| compound | functional | specific interface energy γ_i [J/m^2] |
|---|---|---|
| HfN on AlP(110) | ML-DFT (r2SCAN) | 1.4 |
| V₃Sn on silicon (110) | ML-DFT (r2SCAN) | 0.3 |
| HfRh on boron phosphide (001) | ML-DFT (r2SCAN) | 0.7 |
| YGa₆ on InAlP₂ (001) | ML-DFT (r2SCAN) | -0.2 |